Surrogate-model predictions (not calculations):

We ran ML-r2SCAN with hybrid band edges on the amorphous Al0.6Lu0.4O1.5/3C-SiC insulator-semiconductor interface (remark: a learned potential made the glass; this method failed a lab check) and found that its conduction band discontinuity (barrier for electrons) is 2.8 eV.
We ran ML-r2SCAN+rVV10 on P42/mnm TiO2(101) on Fm-3m Na2Se(110), fit 3 (remark: this method failed a lab check) and found that its W_sep is 0.7 J/m2.
We ran ML-r2SCAN on cubic BaCaPtSe (Pn-3m) and found that its B0 is 49 GPa.
When TaPt3 on a CdTe(001) substrate is calculated with ML-r2SCAN, the γ_int is 1.1 J/m2.